Surrogate-model predictions

* germanium, vacancy-assisted Re on Ge sites (with V_Ge) in the -2 charge state: surrogate r2SCAN migration barrier 1.42 eV
* wurtzite AlN, Pt atom at an interstitial site [+2]: ML-r2SCAN energy barrier for diffusion (excluding formation) 1.69 eV
* Al2O3 (space group R-3c), interstitial Sb diffusion, corundum, charge +3: ML-predicted r2SCAN energy barrier for diffusion (excluding formation) 2.93 eV
* HfSiO4, Mn in interstitial configuration with charge +2, zircon-type: surrogate r2SCAN diffusion barrier 0.45 eV
* fluorite-type NiSi2, Sc_Ni + V_Ni complex: ML-estimated r2SCAN kinetic barrier to long-range diffusion 3.32 eV
* bixbyite Sc2O3, S interstitial, q = -2: surrogate HSE06 kinetic barrier to long-range diffusion 1.93 eV
* ZnTe, -3 state of Mo_Zn–V_Zn pair, zinc-blende: ML-estimated r2SCAN rate-limiting migration barrier 1.43 eV
* LiTaO3 (space group R3c), Zr on interstitial sites with charge +2, rhombohedral: surrogate r2SCAN migration barrier 2.27 eV